lithium zirconium nitride (LiZr<sub>3</sub>N<sub>4</sub>) in Pm-3m was studied in ML-r2SCAN meta-GGA, where its ρ(300 K) equals 19.3 μΩ·cm.
C15 Ir<sub>2</sub>Pu was studied in ML-DFT (PBEsol), where its ρ(300 K) equals 95 μΩ·cm.